Estimates, from a fitted model

For each compound: ML-estimated electrical resistivity ρ [μΩ cm]; ML-estimated Debye temperature [K]; ML-estimated formation enthalpy [eV/atom]
Rh1.4Pb1.6 is 38.0 227 -0.18
LuCo2Ge2 is 30.8 349 -0.56
Zr6CN2 is 61 417 -1.22
ScEuZn is 81 207 -0.26
Nb2BSe is 41.1 456 -0.84